Learned estimates of DFT results for materials that may not exist (not first-principles results).

Compound  Method  Interface energy [J/m²]
6H-SiC(0001) with a ScNi₂ overlayer  ML-r2SCAN  1.11
aluminum antimonide (001) with a pentaniobium trisilicide overlayer  ML-r2SCAN  1.33
AlGaAs₂(001) with a manganese monoboride overlayer  ML-r2SCAN  2.73
InGaAs₂(110) with a trinickel silicide overlayer  ML-r2SCAN  1.21
Fe3Si on AlGaAs2(001)  ML-r2SCAN  2.14
gallium nitride (0001) with a Zr₂Ga overlayer  ML-r2SCAN  -1.28
AlGaAs₂(110) with a Pt₂Te₃ overlayer  ML-r2SCAN  0.59
ZrIr3 on AlGaN2(000-1)  ML-r2SCAN  1.64
zinc telluride (110) with a Pd₅In₃ overlayer  ML-r2SCAN  0.82
zinc sulfide (001) with an YIn overlayer  ML-r2SCAN  -1.64
zinc selenide (001) with an IrSn₂ overlayer  ML-r2SCAN  0.96
In₂AsP(110) with a V₃Sn overlayer  ML-r2SCAN  0.47
zinc oxide (0001) with a titanium monosilicide overlayer  ML-r2SCAN  -1.74
indium phosphide (001) with a ZrGa overlayer  ML-r2SCAN  -0.47
InGaP₂(110) with a CoPt₃ overlayer  ML-r2SCAN  -0.21
Ir on CdSe(10-10)  ML-r2SCAN  1.68
AlGaN₂(0001) with an ErAu₂ overlayer  ML-r2SCAN  1.10
AlGaN₂(0001) with a ZrBi overlayer  ML-r2SCAN  0.61
zinc selenide (110) with an Au₂Pb overlayer  ML-r2SCAN  0.48
Au on ZnTe(110)  ML-r2SCAN  0.72
LaTe on diamond(001)  ML-r2SCAN  4.16
AlGaSb₂(001) with a hafnium nitride overlayer  ML-r2SCAN  1.05
Rh2Ge on CdS(10-10)  ML-r2SCAN  1.03
InGaP₂(001) with a Zr₅Pb₃ overlayer  ML-r2SCAN  -0.80
O-terminated diamond(110) with a tantalum digermanide overlayer  ML-r2SCAN  -0.95
InGaAs₂(001) with an yttrium monosulfide overlayer  ML-r2SCAN  0.12
cadmium selenide (101̄0) with a TiGa₃ overlayer  ML-r2SCAN  0.82
zinc sulfide (001) with a HfRh overlayer  ML-r2SCAN  0.02
RuO2 on AlSb(110)  ML-r2SCAN  -4.84
β-Ga₂O₃(100) with an YSn₃ overlayer  ML-r2SCAN  -2.14
aluminum nitride (0001̄) with a pentatantalum trisilicide overlayer  ML-r2SCAN  2.82
aluminum phosphide (110) with a VIr overlayer  ML-r2SCAN  1.07